| crystal | functional | remark | unrelaxed work of separation [J/m²] |
|---|---|---|---|
| crystalline Sc$_{3}$Pt/amorphous Al$_{2}$O$_{3}$ gate stack | ML-DFT (r2SCAN) | a learned potential made the glass | 4.20 |
| TaN/amorphous HfSiO$_{4}$ gate stack | ML-DFT (r2SCAN) | a learned potential made the glass | 1.67 |
| crystalline IrAlN$_{2}$/amorphous Al$_{2}$O$_{3}$ gate stack | ML-DFT (r2SCAN) | a learned potential made the glass | 2.20 |
| Sb$_{3}$Ir/amorphous ZrO$_{2}$ gate stack, with 2 interfacial O atoms per nm² | ML-DFT (r2SCAN) | a learned potential made the glass | 1.31 |
| crystalline V3TiN4 on amorphous ZrO2 | ML-DFT (r2SCAN) | a learned potential made the glass | 1.83 |
| NbTi/amorphous HfSiO$_{4}$ gate stack, with 4.5 interfacial O atoms per nm² | ML-DFT (r2SCAN) | a learned potential made the glass | 2.15 |
| largely disordered AlAu/amorphous HfSiO$_{4}$ gate stack | ML-DFT (r2SCAN) | a learned potential made the glass | 1.35 |
| Al$_{3}$Ir/amorphous SiO$_{2}$ gate stack | ML-DFT (r2SCAN) | a learned potential made the glass | 0.92 |
| Al$_{3}$La/amorphous SiO$_{2}$ gate stack | ML-DFT (r2SCAN) | a learned potential made the glass | 1.49 |
| SnMo/amorphous ZrO$_{2}$ gate stack | ML-DFT (r2SCAN) | a learned potential made the glass | 0.49 |
| Tl$_{3}$Ti/amorphous HfO$_{2}$ gate stack, with 7 interfacial O atoms per nm² | ML-DFT (r2SCAN) | a learned potential made the glass | 2.95 |
| Al$_{3}$Ba/amorphous HfO$_{2}$ gate stack | ML-DFT (r2SCAN) | a learned potential made the glass | 1.75 |
| crystalline W$_{3}$Mo/amorphous ZrO$_{2}$ gate stack, with 2 interfacial O atoms per nm² | ML-DFT (r2SCAN) | a learned potential made the glass | 3.18 |
| Ni$_{3}$Ta/amorphous Al$_{2}$O$_{3}$ gate stack | ML-DFT (r2SCAN) | a learned potential made the glass | 1.80 |
| largely disordered Hf$_{3}$Al/amorphous Al$_{2}$O$_{3}$ gate stack, with 2 interfacial O atoms per nm² | ML-DFT (r2SCAN) | a learned potential made the glass | 3.36 |
| crystalline RuTi/amorphous Al$_{2}$O$_{3}$ gate stack | ML-DFT (r2SCAN) | a learned potential made the glass | 3.46 |
| Ta$_{3}$Cu/amorphous HfO$_{2}$ gate stack | ML-DFT (r2SCAN) | a learned potential made the glass | 2.85 |
| crystalline Ir$_{3}$Ni/amorphous ZrO$_{2}$ gate stack | ML-DFT (r2SCAN) | a learned potential made the glass | 1.50 |
| Mo3W on amorphous HfO2 with 4.5 O/nm² between them | ML-DFT (r2SCAN) | a learned potential made the glass | 3.14 |
| crystalline CaN/amorphous Al$_{2}$O$_{3}$ gate stack | ML-DFT (r2SCAN) | a learned potential made the glass | 2.48 |
| SnTa/amorphous HfO$_{2}$ gate stack, with 7 interfacial O atoms per nm² | ML-DFT (r2SCAN) | a learned potential made the glass | 2.25 |
| PdRu/amorphous SiO$_{2}$ gate stack | ML-DFT (r2SCAN) | a learned potential made the glass | 0.38 |
| TiTc on amorphous Al2O3 | ML-DFT (r2SCAN) | a learned potential made the glass | 3.03 |
| crystalline Zr$_{3}$BiN$_{4}$/amorphous HfO$_{2}$ gate stack, with 2 interfacial O atoms per nm² | ML-DFT (r2SCAN) | a learned potential made the glass | 3.44 |